Estimated by a model fitted to DFT

monoclinic HfO2, N_O-Fe_i complex; estimated HSE06; binding energy (positive if they attract) (N_O(+4) + Fe_i(+3) → N_O–Fe_i(+7)) -1.89 eV
monoclinic ZrO2, nearest-neighbor pair of a carbon interstitial and indium at a zirconium site; surrogate HSE06; binding energy for all-neutral constituents 3.12 eV
3C-SiC, first-neighbour pair formed by Li at an interstitial site and the Zn-on-Si substitution; ML-predicted HSE06; binding energy (positive if they attract) (Zn_Si(-2) + Li_i(+1) → Zn_Si–Li_i(-1)) 1.52 eV